Estimates, from a fitted model

# ML-estimated heat conductivity [W/(m K)]; ML-estimated formation enthalpy [eV per atom]; ML-estimated bulk modulus [GPa]
Si₃As₄O₁₂ = 3.6, -2.18, 27.0
Na₂YBiCl₈ = 0.60, -1.86, 21.4
SnCu₃P₇ = 3.3, -0.16, 79
BP₀.₉₇Lu₀.₀₃ = 130, -0.54, 164
AgV₁.₄₁Ge₀.₅₉S₄ = 1.0, -0.72, 61
Sn₅.₉₅Cr₀.₈₁₆Fe₀.₀₃₄O₂.₂ = 5.1, -0.66, 59
KNi₂I₅ = 1.0, -0.61, 15.1
K₃Ga₃Sb₄ = 2.1, -0.42, 27.7
Al₀.₂₃In₀.₇₇As = 7.0, -0.36, 62
Ca₃NiO₉Sb₂ (P6₃/mmc, no. 194) = 3.3, -2.41, 147
La₂C₂O₇ = 2.1, -2.81, 90
NaMgPt = 35, -0.49, 58
LaFe₀.₆₆Ni₀.₃₄O₃ = 4.0, -2.79, 159
Na₂YLuF₈ = 3.4, -4.00, 76
TmSP = 3.3, -1.71, 101
KAg₂I₃ = 0.19, -0.76, 13.1
Ca₅B₂Sb₆ = 1.9, -0.68, 43.1
AgSe3 = 0.49, -0.01, 28.0
Ti3Ga3Si3Pt4 = 3.5, -0.83, 179
Na₃LaO₃ = 2.8, -2.36, 66
SrCa₀.₆Ba₁.₄Bi₂ = 0.8, -1.04, 27.5
Sr₂Sn₂O₇ = 3.3, -2.51, 170
Lu2TeIn2S5 = 1.7, -1.40, 40.6
Nb5P3 = 12, -0.93, 209